Values estimated by a neural network for known or invented materials (not first-principles results)

Task: estimate the ML-HSE06+SOC result for the interface of Si₁₋ₓGeₓ (x = 0.96875) with Si₀.₆₈₇₅Ge₀.₂₈₁₂₅Sn₀.₀₃₁₂₅ on Ge(001) (remark: this method failed a lab check).
Answer: valence-band edge of Si₀.₀₃₁₂₅Ge₀.₉₆₈₇₅ above that of Si₀.₆₈₇₅Ge₀.₂₈₁₂₅Sn₀.₀₃₁₂₅ 0.3 eV

Task: estimate the ML-HSE06+SOC result for the interface of InₓGa₁₋ₓAs (x = 0.875) with In₀.₁₂₅Al₀.₈₇₅As₀.₅Sb₀.₅ on In₀.₂₅Al₀.₇₅Sb(001) (remark: this method failed a lab check).
Answer: valence-band edge of In₀.₈₇₅Ga₀.₁₂₅As above that of In₀.₁₂₅Al₀.₈₇₅As₀.₅Sb₀.₅ 0.0 eV

Task: estimate the ML-HSE06+SOC result for InAs0.1875P0.8125/Al0.125Ga0.875As on In0.9375Ga0.0625P(001) (remark: this method failed a lab check).
Answer: valence-band edge of InAs₀.₁₈₇₅P₀.₈₁₂₅ above that of Al₀.₁₂₅Ga₀.₈₇₅As -0.4 eV

Task: estimate the ML-HSE06+SOC result for the interface of InₓGa₁₋ₓSb (x = 0.5625) with In₀.₅₆₂₅Al₀.₂₅Ga₀.₁₈₇₅As₀.₁₈₇₅P₀.₈₁₂₅ on GaAs(001) (remark: this method failed a lab check).
Answer: valence-band edge of In₀.₅₆₂₅Ga₀.₄₃₇₅Sb above that of In₀.₅₆₂₅Al₀.₂₅Ga₀.₁₈₇₅As₀.₁₈₇₅P₀.₈₁₂₅ 1.7 eV

Task: estimate the ML-HSE06+SOC result for the interface of ZnₓCd₁₋ₓS (x = 0.5) with ZnSe on Zn₀.₈₇₅Cd₀.₁₂₅Se(001) (remark: this method failed a lab check).
Answer: valence-band edge of Zn₀.₅Cd₀.₅S above that of ZnSe -0.6 eV

Task: estimate the ML-HSE06+SOC result for the interface of Al₀.₁₂₅Ga₀.₈₇₅As₀.₀₆₂₅P₀.₉₃₇₅ with InP on In₀.₂₇₇Al₀.₇₂₃As(110) (remark: this method failed a lab check).
Answer: valence-band edge of Al₀.₁₂₅Ga₀.₈₇₅As₀.₀₆₂₅P₀.₉₃₇₅ above that of InP 0.1 eV

Q: What does ML-HSE06+SOC give for In0.75Ga0.25As/In0.5625Al0.4375As on InP(110) (remark: this method failed a lab check)?
A: The valence-band edge of In₀.₇₅Ga₀.₂₅As above that of In₀.₅₆₂₅Al₀.₄₃₇₅As is 0.3 eV.

Q: What does ML-HSE06+SOC give for Si0.21875Ge0.78125/In0.5625Ga0.4375As on InP(001) (remark: this method failed a lab check)?
A: The valence-band edge of Si₀.₂₁₈₇₅Ge₀.₇₈₁₂₅ above that of In₀.₅₆₂₅Ga₀.₄₃₇₅As is 0.5 eV.

Task: estimate the ML-HSE06+SOC result for the interface of In₀.₀₆₂₅Ga₀.₉₃₇₅As₀.₅₆₂₅Sb₀.₄₃₇₅ with GaAs₁₋ₓSbₓ (x = 0.5) on InP(001) (remark: this method failed a lab check).
Answer: valence-band edge of In₀.₀₆₂₅Ga₀.₉₃₇₅As₀.₅₆₂₅Sb₀.₄₃₇₅ above that of GaAs₀.₅Sb₀.₅ 0.0 eV

Task: estimate the ML-HSE06+SOC result for MgS0.4375Te0.5625/In0.625Al0.375As0.5625Sb0.4375 on GaSb(001) (remark: this method failed a lab check).
Answer: valence-band edge of MgS₀.₄₃₇₅Te₀.₅₆₂₅ above that of In₀.₆₂₅Al₀.₃₇₅As₀.₅₆₂₅Sb₀.₄₃₇₅ -1.2 eV

Task: estimate the ML-HSE06+SOC result for the interface of GaAs with MgS₁₋ₓTeₓ (x = 0.25) on GaAs(001) (remark: this method failed a lab check).
Answer: valence-band edge of GaAs above that of MgS₀.₇₅Te₀.₂₅ 1.1 eV

Task: estimate the ML-HSE06+SOC result for In0.4375Al0.0625Ga0.5As/In0.125Ga0.875As0.125Sb0.875 on InP(110) (remark: this method failed a lab check).
Answer: valence-band edge of In₀.₄₃₇₅Al₀.₀₆₂₅Ga₀.₅As above that of In₀.₁₂₅Ga₀.₈₇₅As₀.₁₂₅Sb₀.₈₇₅ -0.9 eV

Task: estimate the ML-HSE06+SOC result for the interface of Hg₀.₃₇₅Zn₀.₆₂₅S₀.₆₂₅Se₀.₃₇₅ with HgₓZn₁₋ₓSe (x = 0.3125) on InP(001) (remark: this method failed a lab check).
Answer: valence-band edge of Hg₀.₃₇₅Zn₀.₆₂₅S₀.₆₂₅Se₀.₃₇₅ above that of Hg₀.₃₁₂₅Zn₀.₆₈₇₅Se -0.2 eV

Task: estimate the ML-HSE06+SOC result for the interface of Al₀.₁₂₅Ga₀.₈₇₅As₀.₅₆₂₅Sb₀.₄₃₇₅ with In₀.₂₅Al₀.₇₅As₀.₆₂₅P₀.₃₇₅ on GaSb(001) (remark: this method failed a lab check).
Answer: valence-band edge of Al₀.₁₂₅Ga₀.₈₇₅As₀.₅₆₂₅Sb₀.₄₃₇₅ above that of In₀.₂₅Al₀.₇₅As₀.₆₂₅P₀.₃₇₅ 0.6 eV

Q: What does ML-HSE06+SOC give for the interface of InₓAl₁₋ₓAs (x = 0.75) with In₀.₈₇₅Al₀.₁₂₅As₀.₅₆₂₅Sb₀.₄₃₇₅ on GaSb(001) (remark: this method failed a lab check)?
A: The valence-band edge of In₀.₇₅Al₀.₂₅As above that of In₀.₈₇₅Al₀.₁₂₅As₀.₅₆₂₅Sb₀.₄₃₇₅ is -0.4 eV.

Task: estimate the ML-HSE06+SOC result for the interface of In₀.₂₅Ga₀.₇₅As₀.₅₆₂₅P₀.₄₃₇₅ with In₀.₁₂₅Al₀.₁₂₅Ga₀.₇₅As₀.₅Sb₀.₅ on GaAs(110) (remark: this method failed a lab check).
Answer: valence-band edge of In₀.₂₅Ga₀.₇₅As₀.₅₆₂₅P₀.₄₃₇₅ above that of In₀.₁₂₅Al₀.₁₂₅Ga₀.₇₅As₀.₅Sb₀.₅ -0.8 eV

Q: What does ML-HSE06+SOC give for the interface of InₓGa₁₋ₓAs (x = 0.4375) with Al₀.₉₃₇₅Ga₀.₀₆₂₅As₀.₅Sb₀.₅ on Al₀.₂₅Ga₀.₇₅As(001) (remark: this method failed a lab check)?
A: The valence-band edge of In₀.₄₃₇₅Ga₀.₅₆₂₅As above that of Al₀.₉₃₇₅Ga₀.₀₆₂₅As₀.₅Sb₀.₅ is -0.1 eV.

Task: estimate the ML-HSE06+SOC result for Zn0.125Cd0.875Se/Al0.75Ga0.25As0.5Sb0.5 on GaAs0.5Sb0.5(001) (remark: this method failed a lab check).
Answer: valence-band edge of Zn₀.₁₂₅Cd₀.₈₇₅Se above that of Al₀.₇₅Ga₀.₂₅As₀.₅Sb₀.₅ -0.9 eV

Task: estimate the ML-HSE06+SOC result for the interface of InₓGa₁₋ₓSb (x = 0.25) with In₀.₅Ga₀.₅As₀.₄₃₇₅Sb₀.₅₆₂₅ on GaSb(001) (remark: this method failed a lab check).
Answer: valence-band edge of In₀.₂₅Ga₀.₇₅Sb above that of In₀.₅Ga₀.₅As₀.₄₃₇₅Sb₀.₅₆₂₅ 0.3 eV

Q: What does ML-HSE06+SOC give for In0.5Al0.0625Ga0.4375As/InAs0.125P0.875 on Ge(110) (remark: this method failed a lab check)?
A: The valence-band edge of In₀.₅Al₀.₀₆₂₅Ga₀.₄₃₇₅As above that of InAs₀.₁₂₅P₀.₈₇₅ is 0.3 eV.

Q: What does ML-HSE06+SOC give for the interface of In₀.₇₅Ga₀.₂₅As₀.₆₂₅P₀.₃₇₅ with InP on Ge(001) (remark: this method failed a lab check)?
A: The valence-band edge of In₀.₇₅Ga₀.₂₅As₀.₆₂₅P₀.₃₇₅ above that of InP is 0.4 eV.

Q: What does ML-HSE06+SOC give for In0.125Ga0.875As/In0.4375Al0.5625As on GaAs(001) (remark: this method failed a lab check)?
A: The valence-band edge of In₀.₁₂₅Ga₀.₈₇₅As above that of In₀.₄₃₇₅Al₀.₅₆₂₅As is 0.2 eV.

Task: estimate the ML-HSE06+SOC result for the interface of Si with InₓGa₁₋ₓAs (x = 0.1875) on InP(001) (remark: this method failed a lab check).
Answer: valence-band edge of Si above that of In₀.₁₈₇₅Ga₀.₈₁₂₅As 0.0 eV

Task: estimate the ML-HSE06+SOC result for the interface of In₀.₅Ga₀.₅As₀.₀₆₂₅Sb₀.₉₃₇₅ with AlAs₁₋ₓSbₓ (x = 0.5625) on In₀.₁₂₅Al₀.₈₇₅Sb(001) (remark: this method failed a lab check).
Answer: valence-band edge of In₀.₅Ga₀.₅As₀.₀₆₂₅Sb₀.₉₃₇₅ above that of AlAs₀.₄₃₇₅Sb₀.₅₆₂₅ 0.5 eV

Q: What does ML-HSE06+SOC give for InAs/InAs0.75P0.25 on GaAs(001) (remark: this method failed a lab check)?
A: The valence-band edge of InAs above that of InAs₀.₇₅P₀.₂₅ is 0.1 eV.

Task: estimate the ML-HSE06+SOC result for the interface of InAs₁₋ₓPₓ (x = 0.125) with CdS₁₋ₓTeₓ (x = 0.3125) on ZnTe(001) (remark: this method failed a lab check).
Answer: valence-band edge of InAs₀.₈₇₅P₀.₁₂₅ above that of CdS₀.₆₈₇₅Te₀.₃₁₂₅ 0.5 eV

Task: estimate the ML-HSE06+SOC result for the interface of Ge with Zn₀.₉₃₇₅Mg₀.₀₆₂₅S₀.₃₁₂₅Se₀.₆₈₇₅ on GaAs(001) (remark: this method failed a lab check).
Answer: valence-band edge of Ge above that of Zn₀.₉₃₇₅Mg₀.₀₆₂₅S₀.₃₁₂₅Se₀.₆₈₇₅ 1.7 eV

Task: estimate the ML-HSE06+SOC result for the interface of In₀.₂₅Al₀.₁₈₇₅Ga₀.₅₆₂₅As with In₀.₀₆₂₅Al₀.₉₃₇₅As₀.₅P₀.₅ on Si₀.₇₅Ge₀.₂₅(110) (remark: this method failed a lab check).
Answer: valence-band edge of In₀.₂₅Al₀.₁₈₇₅Ga₀.₅₆₂₅As above that of In₀.₀₆₂₅Al₀.₉₃₇₅As₀.₅P₀.₅ 0.8 eV

Task: estimate the ML-HSE06+SOC result for the interface of InₓGa₁₋ₓAs (x = 0.3125) with InₓAl₁₋ₓAs (x = 0.5) on InP(001) (remark: this method failed a lab check).
Answer: valence-band edge of In₀.₃₁₂₅Ga₀.₆₈₇₅As above that of In₀.₅Al₀.₅As 0.3 eV

Q: What does ML-HSE06+SOC give for the interface of GaAs₁₋ₓSbₓ (x = 0.4375) with InₓAl₁₋ₓAs (x = 0.375) on InP(110) (remark: this method failed a lab check)?
A: The valence-band edge of GaAs₀.₅₆₂₅Sb₀.₄₃₇₅ above that of In₀.₃₇₅Al₀.₆₂₅As is 0.7 eV.

Q: What does ML-HSE06+SOC give for the interface of Hg₀.₃₁₂₅Mg₀.₆₈₇₅Se₀.₇₅Te₀.₂₅ with MgTe on CdSe(001) (remark: this method failed a lab check)?
A: The valence-band edge of Hg₀.₃₁₂₅Mg₀.₆₈₇₅Se₀.₇₅Te₀.₂₅ above that of MgTe is -0.2 eV.

Task: estimate the ML-HSE06+SOC result for the interface of InₓAl₁₋ₓP (x = 0.3125) with InₓGa₁₋ₓAs (x = 0.125) on Si₀.₀₆₂₅Ge₀.₉₃₇₅(001) (remark: this method failed a lab check).
Answer: valence-band edge of In₀.₃₁₂₅Al₀.₆₈₇₅P above that of In₀.₁₂₅Ga₀.₈₇₅As -0.8 eV